amorphous La63Ta37 oxide / ML-r2SCAN meta-GGA (remark: a learned potential made the glass) / static dielectric constant: 22.4